Estimates, from a fitted model

# ML-estimated shear modulus G [GPa]
Li3Al4Ge3H9C3 is 28
NiLaH3SeS7 is 15
MnBi2O4 is 26
Zn2Er is 42
CoV2C is 110
Cu3Sb2F12 is 13
RhGdO3 is 79
AlCu2PO6 is 43
TiTaC is 100
YGe2C2 is 57
Ni1.97Zn0.03Mo3O8 is 59
MgHgBa2Se4 is 20
Ti0.75Sc0.25B0.91 is 150
K2Mn2Cd3Si3As8 is 20
BaAg6S4 is 17
CaNi4Ge (P6/mmm) is 55
Cd2Ge is 26
KCdNO3Cl2 is 8
Zr3Si0.2Ge0.8C2 is 120
Yb0.95Ba0.05 is 10
Rh0.7Pt1.3B is 70
PtMnLu is 51
Bi0.4975Mg3Sb1.2425Te0.01Y0.25 is 19
Sb2CF14 is 8
cubic AgMnBr3 (Pm-3m) is 10
LiNiF3 is 45
Ba0.8Sr0.2ZrO3 is 100
ErFe6Si6 is 120
C0.9975O0.0025 is 534
LiZnF3 is 39
RhB6 is 140
MgCr0.86Rh1.14O4 is 68